Rough figures, taken from calculations and perturbed at random

Si, O–N defect pair (Oᵢ–N_Si) | approximate HSE06 | ε(0/1+) − Ev 0.19 eV
diamond-cubic Ge in Fd-3m, Al on Ge's site next to In on Ge's site | approximate HSE06 | association energy for (Al_Ge–In_Ge)¹⁻ from Al_Ge¹⁻ + In_Ge¹⁻ + h⁺ (energy released on pairing) -0.01 eV
monoclinic ZrO₂, Cl–Al defect pair (Cl_O–Al_Zr) | approximate HSE06 (remark: the host may rearrange around Al_Zr–Cl_O(+4)) | ε(0/4+) − Ev 0.89 eV
Ga₂O₃ in C2/m, No. 12, migration of the Na interstitial, β-phase, q = +1 | approximate r²SCAN | migration barrier along [0 1 0] 0.62 eV
ordered Hf₀.₅Zr₀.₅O₂ in Pc, No. 7, H–vacancy defect pair (Hᵢ–V_Zr), chemically ordered alloy | approximate HSE06 (remark: v_Zr can rearrange into a lower defect) | association energy for (V_Zr–Hᵢ)³⁻ from V_Zr⁴⁻ + Hᵢ¹⁺ (energy released on pairing) 2.28 eV
HfO2 in Pca21, Al on Hf's site next to F on O's site | approximate HSE06 | association energy for (Al_Hf–F_O)²⁻ from Al_Hf¹⁻ + F_O¹⁻ (energy released on pairing) -0.04 eV
C in Fd3̄m, No. 227, Si–Be defect pair (Si_C–Be_C) | approximate HSE06 | association energy for (Be_C–Si_C)²⁻ from Be_C²⁻ + Si_C⁰ (energy released on pairing) -2.24 eV
wurtzite AlN in P63mc, Si on Al's site next to a vacancy of Al | approximate HSE06 | acceptor ionization energy (1-/0) 2.53 eV
c-In₂O₃, H–N defect pair (Hᵢ–N_O) | approximate HSE06 | Ec − ε(0/3+) 1.35 eV
GaAs, N–Ga defect pair (N_As–Ga_As) | approximate HSE06 | association energy for neutral defects (energy released on pairing) 0.63 eV
alpha-Al2O3 in R-3c, C on O's site next to La on Al's site | approximate HSE06 (remark: C_O–La_Al(+6) may not be converged; C_O–La_Al(+4) may not be converged; the host may rearrange around C_O–La_Al(+4); the host may rearrange around C_O–La_Al(+6)) | Ec − ε(4+/6+) 6.71 eV
LaAlO3 in R-3c, Ru migration by the interstitial mechanism, rhombohedral, charge +1, unpaired electrons: 1 | approximate HSE06 | energy barrier for three-dimensional migration 2.56 eV
α-quartz GeO2 in P3121, F on O's site next to a vacancy of Ge | approximate HSE06 (remark: a lower state of F_O–v_Ge(+2) may be missing; F_O–v_Ge(+1) can rearrange into a lower defect; F_O–v_Ge can rearrange into a lower defect) | ε(1+/2+) − Ev 1.71 eV
α-quartz SiO₂ in P3₂21, No. 154, N–Ga defect pair (N_O–Ga_Si) | approximate HSE06 (remark: the host may rearrange around Ga_Si–N_O(+3); Ga_Si–N_O(+3) may not be converged) | ε(1+/3+) − Ev 0.79 eV
4H-SiC, N–Be defect pair (N_C–Be_Si) | approximate HSE06 | Ec − ε(1-/0) 3.06 eV
zircon-type ZrSiO₄, H–vacancy defect pair (Hᵢ–V_Zr) | approximate HSE06 (remark: v_Zr(-4) may not be converged) | association energy for (V_Zr–Hᵢ)³⁻ from V_Zr⁴⁻ + Hᵢ¹⁺ (energy released on pairing) 3.03 eV
zinc-blende ZnS, H–Cl defect pair (Hᵢ–Cl_S) | approximate HSE06 (remark: Cl_S–H_i(+2) is lower with its parts further apart) | association energy for EF at the VBM (energy released on pairing) -0.52 eV
InP, Si–C defect pair (Si_In–C_P) | approximate HSE06 | association energy for neutral defects (energy released on pairing) 1.59 eV
WSe₂ in P6₃/mmc, No. 194, migration of the As interstitial, bulk 2H, q = 0, unpaired electrons: 1 | approximate r²SCAN | ΔEm for migration in the (0 0 1) plane 0.99 eV
GaN, Li substituting for Ga (Li_Ga) | approximate HSE06 | Ec − ε(2-/1-) 2.13 eV
zinc-blende CdTe in F-43m, F on Te's site | approximate HSE06 | ε(1-/1+) − Ev 1.86 eV
alpha-CaF₂, Y–Na defect pair (Y_Ca–Na_Ca) | approximate HSE06 | association energy for (Na_Ca–Y_Ca)⁰ from Na_Ca¹⁻ + Y_Ca¹⁺ (energy released on pairing) 0.54 eV
Si₂N₂O in Cmc2₁, No. 36, migration of the Ge interstitial, orthorhombic, q = +2 | approximate r²SCAN | migration barrier along [0 0 1] 0.34 eV
TiO2 in P42/mnm, vanadium migration by the interstitial mechanism, rutile, charge +5 | approximate HSE06 (remark: In r2SCAN a form with the displaced host atom further from the guest, or the host further rearranged, lies up to 0.3 eV below the lowest compact form) | migration barrier along [0 0 1] 0.31 eV